{"formula": "Ga₂Au₃Pd₃", "sg": "P6̄2m", "xc": "ML-r2SCAN meta-GGA", "wavelength of the dip in R(λ) [nm]": 522}
{"formula": "SnRbH", "sg": "P2₁/m", "xc": "ML-r2SCAN meta-GGA", "non-SOC r2SCAN band gap [eV]": 0.77}